Calculated results with some random noise added

* cubic GaAs, B on Ga's site next to interstitial H: approximate HSE06 binding energy in the neutral charge state 1.44 eV
* 4H-SiC, Cl_C-Ga_Si pair: approximate HSE06 fixed-charge binding energy for Cl_C(+2) + Ga_Si(-1) → Cl_C–Ga_Si(+1) 1.77 eV
* wurtzite GaN, Mn_Ga substitutional defect and P substituting for N on neighbouring sites: approximate HSE06 binding energy (positive if they attract) (Mn_Ga(-1) + P_N(0) → Mn_Ga–P_N(-1)) -0.08 eV
* polar orthorhombic HfO2, nearest-neighbour pair of C substituting for O and a single N atom replacing O: approximate HSE06 binding energy (positive if they attract) (between neutral defects) 2.94 eV
* θ-Al2O3, Ga on Al's site next to a vacancy of Al: approximate HSE06 (remark: the host may rearrange around v_Al(+1)) binding energy of the pair in charge state +1 -0.77 eV